Properties predicted by machine learning for known or invented materials:

Within ML-r2SCAN, NaAcNb₂O₇ in P4/mmm, no. 123 is found to have a mean electron effective mass of 0.5 electron masses.